Surrogate-model predictions for materials that may not exist (not first-principles results):

[ML-HSE] Mg2Sn2As3P(100) surface in C2, monoclinic, from the bulk band edges: ionization potential = 5.64 eV
[ML-HSE] Cu4In3AlSe8 in P321, trigonal: predicted E_gap = 1.01 eV
[ML-r2SCAN+rVV10 with HSE06 band edges] Fm-3m LaS(100) on a P42/mnm GeO2(100) substrate (remark: this method failed a lab check): electron barrier height = -0.16 eV
[ML-r2SCAN+rVV10] Na9Mn2Si2P13 in C2/c, monoclinic: predicted E_gap = 0.62 eV
[ML-r2SCAN+rVV10] Al0.69Sc0.16Si0.15O1.575 glass (remark: a learned potential made the glass): formation energy per atom = -3.27 eV atom⁻¹
[ML-r²SCAN] Y3Al2Cu12Au in Cmmm, orthorhombic: formation enthalpy = -0.29 eV atom⁻¹
[ML-r²SCAN] B7Co81Mg3Si9 glass (remark: a learned potential made the glass): density = 7.99 g/cc
[ML-r²SCAN] crystalline Mo3TiN4 on a ZrO2 substrate (remark: a learned potential made the glass; this method failed a lab check): eWF = 3.80 eV
[ML-r2SCAN, from the Fermi surface] FeGe6Y5 in Cmmm, orthorhombic: mean plasma energy ħω_p = 2.34 eV
[ML-r2SCAN+rVV10] Si0.78H0.15C0.07 glass (ρ = 1.978 g/cm³) (remark: a learned potential made the glass): elastic modulus = 84 GPa
[ML-r2SCAN+D3] Ga13S18Sb22Se47 glass (remark: a learned potential made the glass): formation energy per atom = -0.29 eV atom⁻¹
[ML-r²SCAN] MoAlSi(2-1-11) surface in P3212, trigonal: WF = 4.50 eV
[ML-r²SCAN] Ni12Sn3Sb in P4/mmm, tetragonal: ω_p = 2.15 eV
[ML-r²SCAN] MgAl4Te7 in F-43m, cubic: electronic contribution to the dielectric constant from r2SCAN = 6.67
[an ML model of a dielectric-dependent hybrid + SOC] interface of β-Al0.25In0.25Ga1.5O3 with β-Al1.5In0.5O3, pseudomorphic on β-Ga2O3(010) (remark: this method failed a lab check): conduction band offset of β-Al1.5In0.5O3 with respect to β-Al0.25In0.25Ga1.5O3 = 0.82 eV
[ML-r²SCAN] Fe2VAl in F-43m, neutral Al vacancy, Al-rich: defect formation enthalpy ΔH_f = 3.04 eV
[ML-r2SCAN+rVV10] Te in R-3m, rhombohedral, dilute Hf impurity: solution enthalpy referenced to the pure solute element = -1.79 eV
[ML-r2SCAN+rVV10 with HSE06 band edges] Fm-3m KF(100) on Fm-3m KBr(100): valence band offset of KF with respect to KBr = -1.84 eV
[ML-r²SCAN] largely disordered LaW on an Al2O3 substrate (remark: a learned potential made the glass): rigid work of separation = 3.49 J m⁻²
[ML-HSE] LaCuOS in P4/nmm, (100) surface, from the bulk band edges: ionization potential = 4.28 eV
[ML-r²SCAN] Y4Mn3Zn3Al2 in C2/m, monoclinic: formation enthalpy = -0.32 eV atom⁻¹
[ML-r²SCAN] La0.88Al0.12O1.5 glass (remark: a learned potential made the glass): static dielectric constant ε_0 = 25.1
[ML-r2SCAN with HSE06 band edges] melilite-type Ba2MgSi2O7, Ge_O (remark: further charges may be stable): trap level E_t − E_v (−1/0) = 4.22 eV
[ML-r2SCAN+rVV10 with HSE06 band edges] V(110) contact to ML SnS2 (remark: this method failed a lab check): electron barrier height = 1.04 eV
[ML-r²SCAN] Zr0.74Al0.26O1.87 glass (remark: a learned potential made the glass): static dielectric constant ε_0 = 20.1
[ML-r2SCANh] BeGa2GeN4 in P3m1, trigonal: predicted E_gap = 2.74 eV
[ML-r2SCAN+rVV10 and HSE06] Ag(VF6)2 in P-1, triclinic: ε_s = 6.30
[ML-r2SCAN+rVV10] ZnFe2Te4 in I-4, tetragonal: isotopically pure average lattice thermal conductivity at 300 K (r2SCAN, BTE) = 4.3 W/mK
[an ML model of a dielectric-dependent hybrid + SOC] interface of β-In0.25Ga1.75O3 with β-AlIn0.5Ga0.5O3, pseudomorphic on β-Al0.5Ga1.5O3(−201) (remark: this method failed a lab check): valence band offset of β-In0.25Ga1.75O3 with respect to β-AlIn0.5Ga0.5O3 = -0.09 eV
[ML-r²SCAN] Rh5Si2B in I4/mcm, tetragonal, B–Si exchange defect, charge: 0: site-exchange energy for two neighboring atoms = 1.24 eV
[ML-r²SCAN] CaNF7 in P21/m, monoclinic: effective mass of a hole (m*_h) = 7.2 m₀
[ML-r2SCAN with HSE06 band edges] Zn3Mo2O9 in P21/m, monoclinic, Nb_Mo (remark: further charges may be stable): trap level E_t − E_v (−1/0) = 1.06 eV